Machine-learning estimates, not calculations

surrogate r2SCAN+rVV10 run on Ni3N(0001)/InSe(0001) (P63/mmc) (remark: this method failed a lab check: work of separation) finished: work per unit area to separate the interface into two free surfaces = 1.23 J/m2
surrogate r2SCAN+rVV10 run on HoTl(100)/TbHg(111) finished: work per unit area to separate the interface into two free surfaces = 2.56 J/m2